Rough figures, taken from calculations and perturbed at random.

The value we adopt for the approximate r2SCAN+rVV10 work of separation per unit area of MnF2 (101) with a HfSiO4 (110) overlayer is 1.07 J/m2.
For the Al-on-Si defect in atomic layer 4 (site 1, next to 4 Si atoms) of the Si/amorphous Ti0.50Si0.50 junction, sample 14, the electron barrier height shift expected from approximate HSE06 + spin-orbit coupling is 0.8 eV.
The approximate r2SCAN+rVV10 with HSE06 band edges value of the conduction band offset Ec(PtTeSe) − Ec(WTeS) for a bilayer with PtTeSe on top of WTeS is -0.2 eV.
In the case of vacancy-mediated N diffusion on the O sublattice in monoclinic hafnia (P21/c, #14, +1 charge state), the upper bound on the 3D migration barrier from approximate r2SCAN is about 2.7 eV.
The predicted (−1/−2) charge transition level above the VBM for B on Si's site next to a vacancy of Si in 3C-SiC (F-43m) (remark: B_Si–v_Si can rearrange into a lower defect), using approximate r2SCAN, is about 1.8 eV.
For the (Al_Ga–N_O) defect complex in IGZO (InGaZnO4) (P2/m, #10, an ordered alloy), the metastable (+3/+2) charge transition level below the CBM at the approximate HSE06 level of theory is 2.04 eV.
In this work, the conduction band offset Ec(Ge0.90625Sn0.09375) − Ec(Cd0.125Mg0.875S) for the CdMgS (12.5% Cd)/GeSn (9.375% Sn) interface (substrate: GaAs(110)) (remark: this method failed a lab check: barrier for electrons) at the approximate HSE06 + spin-orbit coupling level is about -0.25 eV.
Q: What is the approximate dielectric-dependent hybrid + spin-orbit coupling valence band offset Ev(β-AlGaO3) − Ev(β-Al0.5Ga1.5O3) for the β-AlGaO3/β-(Al0.25Ga0.75)2O3 interface (substrate: β-AlGaO3(−201)) (remark: this method failed a lab check: barrier for holes)? A: about -0.16 eV.
The short answer is that the approximate r2SCAN (0/−1) charge transition level above the VBM for the (V_B–V_N) defect complex in zinc blende boron nitride is about 1.9 eV.
The approximate r2SCAN+rVV10 with HSE06 band edges result for the valence band offset Ev(MgO) − Ev(Sr4As2O) of a MgO (100)/Sr4As2O (001) heterostructure is -3.21 eV.
For a system consisting of vacancy-mediated Ga diffusion on the Ti sublattice in hcp titanium (P63/mmc, #194), the approximate r2SCAN vacancy formation energy E_f is 2.08 eV.
For a system consisting of Si0.5Ge0.5 on (110) Si with B substitution for either Ge or Si at the interface (1.19×10¹⁴ per cm²) (remark: the alloy is an ordered stand-in), the approximate HSE06 segregation energy relative to bulk silicon is -0.3 eV.
In approximate dielectric-dependent hybrid + spin-orbit coupling, the conduction band offset Ec(β-Al0.5Ga1.5O3) − Ec(β-Al1.5Ga0.5O3) associated with the β-(Al0.75Ga0.25)2O3/β-(Al0.25Ga0.75)2O3 interface (substrate: β-AlGaO3(001)) is about -1.02 eV.
Approximate r2SCAN | vacancy-mediated Zn diffusion on the Ga sublattice in zinc blende gallium phosphide (F-43m, #216, -4 charge state) (remark: The guest and the vacancy have formal charges of one sign, so they may repel, and be kept together only by the definition) | highest transition-state energy among solute hops | 2.12 eV
With exchange and correlation described by approximate r2SCAN, the binding energy Eb for C_O^•• + S_O^× → (C_O–S_O)^•• (> 0 is attractive) for the (C_O–S_O) defect complex in monoclinic hafnia (remark: a level of C_O–S_O may be missing) is 1.89 eV.
In the approximate HSE06 description of the (O_S–Ti_Mo) defect complex in molybdenite (molybdenum disulphide) (P63/mmc, #194), the binding energy Eb for O_S^× + Ti_Mo′ → (O_S–Ti_Mo)′ (> 0 is attractive) is about 0.1 eV.
The conduction band offset Ec(ZnS0.75Te0.25) − Ec(ZnSe0.875Te0.125) obtained with approximate HSE06 + spin-orbit coupling for the ZnSeTe (12.5% Te)/ZnSTe (25% Te) interface (substrate: GaAs(001)) is about -0.02 eV.
